Estimates for ideal, clean interfaces

[ML-estimated r2SCAN+rVV10] I4/mcm Mo2B(211) on Im-3m Fe(100): work of separation = 4.5 J/m²
[ML-estimated r2SCAN+rVV10] Pnma ScAlO3(001) on Fm-3m Cs2TeCl6(110): work of separation = 0.36 J/m²
[ML-estimated r2SCAN+rVV10] cubic GaN(100) deposited on InGaSb₂(100) [zincblende (110)]: work of separation = 2.1 J/m²
[ML-estimated r2SCAN+rVV10] Imm2 Cu2GeTe3(010) on Fd-3m MgCu2(111): work of separation = 1.35 J/m²
[ML-estimated r2SCAN+rVV10] Bi(0001) on a Si-terminated Mo₅Si₃(110) substrate (remark: this method has passed no lab check, and failed one on pairs that react): work of separation = 0.8 J/m²
[ML-estimated r2SCAN+rVV10] Li(110) on a Ti₅Si₃(10−10) substrate (remark: this method has passed no lab check, and failed one on pairs that react): work of separation = 1.97 J/m²
[ML-estimated r2SCAN+rVV10] Fd-3m HfW2(100) on P6/mmm LaCu2(10-11): work of separation = 3.34 J/m²
[ML-estimated r2SCAN+rVV10] Ru(0001) deposited on Mo₂GaC(0001): work of separation = 5.75 J/m²
[ML-estimated r2SCAN+rVV10] Cu₃TaS₄(100) deposited on SrCaSi(001): work of separation = 1.5 J/m²
[ML-estimated r2SCAN+rVV10] Li₂Te(110) deposited on SiC₂N₄(100): work of separation = 0.94 J/m²
[ML-estimated r2SCAN+rVV10] P21/c MoO2(10-1) on P63mc MoN(11-20): work of separation = 2.84 J/m²
[ML-estimated r2SCAN+rVV10] Pna21 MgGeN2(010) on Pm-3m PbTiO3(110): work of separation = 1.74 J/m²
[ML-estimated r2SCAN+rVV10] Pm-3m YZn(100) on Cmce Ta3I7(001) (remark: this method failed a lab check: work of separation): work of separation = 0.87 J/m²
[ML-estimated r2SCAN+rVV10] LaGa₂(10-11) deposited on BaZnF₄(010) (remark: this method failed a lab check: work of separation): work of separation = 0.68 J/m²
[ML-estimated r2SCAN+rVV10] MgCu₂(110) deposited on YGe(010): work of separation = 2.45 J/m²
[ML-estimated r2SCAN+rVV10] I41/amd YSi2(101) on P63/mmc Zr(10-10): work of separation = 3.43 J/m²
[ML-estimated r2SCAN+rVV10] HfRu(110) deposited on CuMnAs(001): work of separation = 3.81 J/m²
[ML-estimated r2SCAN+rVV10] Cmcm YSi(010) on Fm-3m Fe3Al(110): work of separation = 2.55 J/m²
[ML-estimated r2SCAN+rVV10] MoP(10-11) deposited on ZrSe₃(001) (remark: this method failed a lab check: work of separation): work of separation = 1.36 J/m²
[ML-estimated r2SCAN+rVV10] cubic PbTiO₃(100) deposited on Nd₂O₃(0001): work of separation = 1.58 J/m²
[ML-estimated r2SCAN+rVV10] NiSb(0001) deposited on Ca₃SiO(110) (remark: this method failed a lab check: work of separation): work of separation = 2.12 J/m²
[ML-estimated r2SCAN+rVV10] Fm-3m VH2(111) on Fm-3m Rh(111): work of separation = 3.92 J/m²
[ML-estimated r2SCAN+rVV10] LiGa(110) deposited on Si₂CN₄(100) (remark: this method failed a lab check: work of separation): work of separation = 1.32 J/m²
[ML-estimated r2SCAN+rVV10] RuO₂(110) deposited on TaSi₂(0001): work of separation = 3.06 J/m²